Sn(101)/1L TiS3 contact | ML-r2SCAN+rVV10 | rigid work of separation: 0.43 J/m2
TaN(110)/1L ZrSe3 contact | ML-r2SCAN+rVV10 | rigid work of separation: 3.84 J/m2
Pt3Sn(111)/1L MoSi2N4 contact | ML-r2SCAN+rVV10 | rigid work of separation: 0.47 J/m2
monolayer SnSe on Zn(10-10) | ML-r2SCAN+rVV10 | rigid work of separation: 0.57 J/m2
Cu3Au(111)/1L MoSSe (S side down) contact | ML-r2SCAN+rVV10 | rigid work of separation: 0.85 J/m2
TaSe2/1L PbI2 contact | ML-r2SCAN+rVV10 | rigid work of separation: 0.20 J/m2
TaSe2/1L MoTe2 contact | ML-r2SCAN+rVV10 | rigid work of separation: 0.34 J/m2
W(110)/1L WSe2 contact | ML-r2SCAN+rVV10 | rigid work of separation: 1.26 J/m2
monolayer Bi2Te3 on In(001) | ML-r2SCAN+rVV10 | rigid work of separation: 0.42 J/m2
monolayer GaS on HfN(100) | ML-r2SCAN+rVV10 | rigid work of separation: 1.91 J/m2
graphite/1L MoTe2 contact | ML-r2SCAN+rVV10 | rigid work of separation: 0.33 J/m2
monolayer Bi2Se3 on RhTe2 | ML-r2SCAN+rVV10 | rigid work of separation: 0.30 J/m2
W(100)/1L Bi2Te3 contact | ML-r2SCAN+rVV10 | rigid work of separation: 4.10 J/m2
monolayer MoSSe (S side down) on Hf(0001) | ML-r2SCAN+rVV10 | rigid work of separation: 3.27 J/m2
Ir(111)/1L ZrSe2 contact | ML-r2SCAN+rVV10 | rigid work of separation: 1.40 J/m2
Ga(010)/1L ZrS3 contact | ML-r2SCAN+rVV10 | rigid work of separation: 0.88 J/m2
Au(100)/1L GaSe contact | ML-r2SCAN+rVV10 | rigid work of separation: 0.55 J/m2
Ni(100)/1L HfS2 contact | ML-r2SCAN+rVV10 | rigid work of separation: 1.76 J/m2
Y(0001)/1L ZrS3 contact | ML-r2SCAN+rVV10 | rigid work of separation: 5.94 J/m2
AuAl2(111)/1L SnSe contact | ML-r2SCAN+rVV10 | rigid work of separation: 1.16 J/m2
monolayer MoSSe (S side down) on In(001) | ML-r2SCAN+rVV10 | rigid work of separation: 0.45 J/m2
monolayer WS2 on Mo(100) | ML-r2SCAN+rVV10 | rigid work of separation: 1.90 J/m2
CuZn(110)/1L BiOBr contact | ML-r2SCAN+rVV10 | rigid work of separation: 0.31 J/m2
Tl(10-10)/1L Bi2Te3 contact | ML-r2SCAN+rVV10 | rigid work of separation: 0.45 J/m2
MoSi2(110)/1L PdSe2 contact | ML-r2SCAN+rVV10 | rigid work of separation: 2.11 J/m2
PtTe/1L WSSe (Se side down) contact | ML-r2SCAN+rVV10 | rigid work of separation: 0.33 J/m2
TaN(100)/1L ZrNCl contact | ML-r2SCAN+rVV10 | rigid work of separation: 1.36 J/m2
VS2/1L PbI2 contact | ML-r2SCAN+rVV10 | rigid work of separation: 0.21 J/m2
monolayer WSSe (S side down) on NiSi2(111) | ML-r2SCAN+rVV10 | rigid work of separation: 0.35 J/m2
ZrSiS/1L MoSi2N4 contact | ML-r2SCAN+rVV10 | rigid work of separation: 0.32 J/m2
W(110)/1L Bi2Te3 contact | ML-r2SCAN+rVV10 | rigid work of separation: 3.25 J/m2
monolayer BiOCl on Rh(100) | ML-r2SCAN+rVV10 | rigid work of separation: 0.77 J/m2